These notes report only estimates from a machine-learned model of what the named methods would give, not calculations or measurements. Some random noise has been added.

For Cd_Si–Crᵢ in diamond cubic silicon, we find the surrogate DFT-HSE06 binding energy E_b (neutral pair from neutral constituents, isolated defects minus complex) to be 1.58 eV.
For an interstitial carbon atom at the HfRh$_3$/Si(110) interface (remark: an idealized interface), the segregation energy (minimum dopant energy over interface sites minus its energy within the semiconductor) at the surrogate DFT-r2SCAN level of theory is about -1.65 eV.
Density functional theory with surrogate DFT-r2SCAN puts the segregation energy (minimum dopant energy over interface sites minus its energy within the semiconductor) for phosphorus at a site normally held by Si at the interface of SiGe(001) with an overlayer of alpha-FeSi$_2$ (remark: an idealized interface) at -1.3 eV.
We consider the Sb(0001)-on-Sr-ended cubic perovskite-structured SrMoO$_3$(001) interface carrying 9.6 manganese atoms per square nanometre (remark: this method has passed no lab check, and failed one on pairs that react), for which the surrogate r2SCAN+rVV10 relaxed separation work is 0.7 J m⁻².
As for a defect pair of a Li atom occupying a Si lattice site and Sc at an interstitial site (Li(Si)–Sc(i)) in zinc blende SiGe (alloy in an ordered configuration), the binding energy (positive if they attract) (between neutral defects) with surrogate DFT-HSE06 comes out at 3.2 eV.
Checked the surrogate DFT-r2SCAN work of separation for the AgMg(110)-on-Si-ended 312 MAX-structured Ti$_3$SiC$_2$(0001) interface carrying 6.7 atoms of boron per square nanometre (remark: not checked against measurements) and got 1.5 J m⁻².
Evaluating the relaxed work of adhesion for the interface between Bi(0001) and Ti-ended 211 MAX-structured Ti$_2$AlN(0001) containing magnesium at an areal density of 6.5 nm^-2 (remark: this method has passed no lab check, and failed one on pairs that react) with surrogate r2SCAN+rVV10 gives about 1.55 J m⁻².
The entry for a substitutional aluminum atom at the interface of TaCr$_2$ on Si(111) (remark: an idealized interface) records the surrogate DFT-r2SCAN segregation energy per atom (most stable interface position minus a position inside the semiconductor) as -1.48 eV.
We consider the interface between Bi(0001) and fluorite-structured CoSi$_2$(110) containing 1.71 ML of hydrogen (remark: not checked against measurements), for which the surrogate DFT-r2SCAN impurity-modified work of separation is 0.1 J m⁻².
For Pd(111) on CrB-structured VB(111) with fluorine at a coverage of 0.88 ML trapped beneath the film (remark: this method has passed no lab check, and failed one on pairs that react), we find the surrogate r2SCAN+rVV10 work of separation (relaxed, with the impurity staying on whichever surface gives the lower energy) to be 0.5 J m⁻².
Applied to the Ca–H complex (Ca$_{\mathrm{Al}}$–H$_{\mathrm{i}}$) in AlN, surrogate DFT-HSE06 gives the binding energy of the complex (positive = bound) for neutral defects as 4.08 eV.
When substitutional nitrogen on the Si site at the interface that Si(001) forms with a-Hf$_{0.5}$Zr$_{0.5}$O$_{1.45}$N$_{0.36}$ (remark: an idealized interface; a learned potential made the glass) is treated with surrogate DFT-r2SCAN, the best-site segregation energy (interface minus semiconductor interior) is about -1.8 eV.
System: the Br<sub>F</sub>–Sr<sub>Ca</sub> center in cubic calcium fluoride; functional: surrogate DFT-HSE06; binding energy of the complex for neutral pair from neutral constituents (energy cost of separating the pair): 0.58 eV.
The surrogate r2SCAN+rVV10 prediction for the relaxed separation work of the Na(110)/Ru-ended caesium chloride-structured RuSi(111) boundary decorated with 6.8 hydrogen atoms per square nanometre (remark: this method has passed no lab check, and failed one on pairs that react) is 2.2 J m⁻².
With exchange and correlation described by surrogate DFT-r2SCAN, the segregation energy (minimum dopant energy over interface sites minus its energy within the semiconductor) for the Ru_i defect at the interface of Si(001) with an overlayer of a-ScTaO$_4$ (remark: an idealized interface; a learned potential made the glass) is about -0.40 eV.
The impurity-modified work of separation that surrogate DFT-r2SCAN assigns to the Cd(0001)/lithium niobate-structured LiTaO$_3$(11-20) stack with 3.7 atoms of nitrogen per square nanometre between the layers (remark: not checked against measurements) is 0.4 J m⁻².
Note that the surrogate r2SCAN+rVV10 work of adhesion (energy per area to part the interface into relaxed surfaces, leaving the impurity where the energy is lower) for the Ag(001)/wurtzite-structured ZnO(10-10) boundary decorated with 4.0e14 boron atoms per square centimetre (remark: this method failed a lab check: a work of adhesion's change between two substrates) is 1.5 J m⁻².
Our surrogate DFT-r2SCAN estimate of the segregation energy (minimum dopant energy over interface sites minus its energy within the semiconductor) for beryllium on the Ge sublattice at an interface site in the La/Ge(001) stack (remark: an idealized interface) is about -1.6 eV.
